Properties predicted by machine learning for possibly hypothetical materials (not simulated directly).

ML-r²SCAN predicts that rhombohedral Ba2Pr2Bi3 in R-3m has a K_0 of 26.6 GPa. ML-r²SCAN predicts that the Zr5Te4/6H-SiC (0001) metal-semiconductor junction has an interfacial energy per unit area (γ_int) of 1.80 J m⁻². ML-r²SCAN predicts that a-Si76H24 (at.%, 2.053 g/cm3) (remark: a learned potential made the glass) has a static dielectric constant ε_0 of 12.7. ML-r²SCAN gives BaLu2Mg3Ge2B8 in P3m1 a shear modulus G of 69 GPa. ML-r²SCAN predicts that orthorhombic Ca2BeO3 in Cmc2_1 has a shear modulus G of 57 GPa. ML-HSE06 predicts that the (101) surface of MgGaAlO4 in Imma (from the bulk band edges) has an E_vac − E_VBM of 5.63 eV. ML-r²SCAN gives the (100) cubic SiSe2 surface in Pa-3 an E_vac − E_VBM of 5.34 eV. ML-RPBE predicts that the (11-1) monoclinic AuZn5 surface in Cm has a C adsorption energy (RPBE) of 3.93 eV. ML-r²SCAN predicts that rhombohedral Sm6MoO12 in R-3 (evaluated at temperature T = 300 K) has a κ_lat without phonon-isotope scattering of 3.4 W m⁻¹ K⁻¹. ML-r²SCAN gives monoclinic Ag2Ga2SeS3 in C2 (evaluated at temperature T = 300 K) a κ_lat without phonon-isotope scattering of 0.71 W m⁻¹ K⁻¹. ML-r2SCAN+U+rVV10 predicts that KMnBr3 in Pnma (at 300 K) has a κ_lat without phonon-isotope scattering of 0.83 W m⁻¹ K⁻¹. ML-r²SCAN predicts that trigonal MnIr2Ga2 in P-3m1 has a shear modulus G of 57 GPa. ML-r2SCAN with hybrid band edges gives amorphous Sc0.7Sn0.3O1.65 on GaN (remark: a learned potential made the glass; this method failed a lab check) a conduction-band edge of Sc0.7Sn0.3O1.65 above that of GaN of 0.60 eV. ML-r²SCAN predicts that orthorhombic Ba3Ga2Pd6N6O9 in Pbcn has an estimated electronic band gap of 1.04 eV. ML-r2SCAN+U gives orthorhombic DyNi(SO4)(OH)3 in Pnma a formation energy from the elements of -1.96 eV per atom. ML-optB86b-vdW predicts that rhombohedral Zr2TiN in R-3m has an estimated electronic band gap of 0.00 eV.